Within ML-r²SCAN, SrPd2Be2 (Pmn21) is found to have a permittivity at 633 nm (ε2) of 12.2.